# Values estimated by a neural network (not first-principles results)

orthorhombic K2NiAs2 (No. 63), temp. 300 K
functional: ML-r2SCAN
lattice thermal conductivity κl in the absence of isotopic disorder: 1.09 W/mK

(231) orthorhombic CsNiMoF6 surface (No. 46)
functional: ML-r2SCAN
surface energy σ: 0.60 J/m²